Machine-learning estimates, not calculations

When I4/mcm Ni2B(101) on Pnnm NiSb2(010) is calculated with estimated r2SCAN+rVV10, the work of separation is 2.5 J/m².
When P21/c Ca3WO6(001) on Pa-3 RuS2(100) is calculated with estimated r2SCAN+rVV10, the work of separation is 1.1 J/m².